| compound | symmetry | case | theory | remark | ionisation energy [eV] |
|---|---|---|---|---|---|
| Mg2SnAs2 | P-3m1 | (01-11) surface, from the bulk band edges | ML-HSE06 | - | 3.87 |
| Mg2CuReO6 | Pbcm | (210) surface, from the bulk band edges | ML-HSE06 | - | 6.31 |
| IrGa3 | P42/mnm | (100) surface, from the bulk band edges | ML-HSE06 | - | 4.43 |
| K4CdBi2 | R-3m | (10-11) surface, from the bulk band edges | ML-r2SCAN | - | 2.67 |
| Mg2BaZn2S5 | I-4m2 | (100) surface, from the bulk band edges | ML-HSE06 | - | 6.11 |
| BaS2 | C2/c | (111) surface, from the bulk band edges | ML-r2SCAN+rVV10 | - | 4.65 |
| Mg4CdTe5 | P3m1 | (0001) surface, from the bulk band edges | ML-HSE06 | - | 5.93 |
| LiCa3In2CuPbS8 | I-42m | (102) surface, from the bulk band edges | ML-HSE06 | - | 5.15 |
| GaMo4Se8 | Imm2 | (100) surface, from the bulk band edges | ML-r2SCAN+rVV10 | - | 5.24 |
| C12H9BrCl2N2O4 | P-1 | (001) surface, from the bulk band edges | ML-HSE06 | - | 6.26 |
| HfV4O6 | C2 | (101) surface, from the bulk band edges | ML-r2SCAN+U | - | 2.83 |
| Cs3Er(PO4)2 | P-3m1 | (0001) surface, from the bulk band edges | ML-r2SCAN | 4f levels left out | 4.97 |
| ZrW2O8 | P-3m1 | (0001) surface, from the bulk band edges | ML-r2SCAN+rVV10 | - | 9.34 |
| Ca5Ga2Sb6 | Pbam | (201) surface, from the bulk band edges | ML-r2SCAN | - | 3.93 |
| Cs2TiW3O12 | R-3m | (0001) surface, from the bulk band edges | ML-r2SCAN | - | 5.57 |
| CuCrO4 | P21/m | (001) surface, from the bulk band edges | ML-HSE06 | - | 9.17 |
| LaN | Fm-3m | (210) surface, from the bulk band edges | ML-r2SCAN | - | 2.61 |
| Ca3NF3 | Pm-3m | (210) surface, from the bulk band edges | ML-r2SCAN | - | 3.21 |
| Ba2Hf3O8 | C2/m | (31-1) surface, from the bulk band edges | ML-HSE06 | - | 6.88 |
| olivine Mg2GeO4 | - | (100) surface, from the bulk band edges | ML-HSE06 | - | 6.81 |
| Ca2ScFeNiO6 | Cc | (010) surface, from the bulk band edges | ML-HSE06 | - | 5.82 |
| Na3SbOS3 | Cmc21 | (100) surface, from the bulk band edges | ML-r2SCAN | - | 5.66 |
| PtGeTe | P213 | (100) surface, from the bulk band edges | ML-HSE06 | - | 5.14 |
| Ba2Ho2NiTe2O12 | R-3 | (01-12) surface, from the bulk band edges | ML-HSE06 | 4f levels left out | 6.33 |